Ba2CrMn2P2O2 (space group P-1)
functional: ML-DFT (r2SCAN)
remark: without LO-TO splitting
highest zone-center phonon frequency: 490 cm-1

CaBa2H6 (space group P-3m1)
functional: ML-DFT (r2SCAN)
hole mass: 0.62 m_e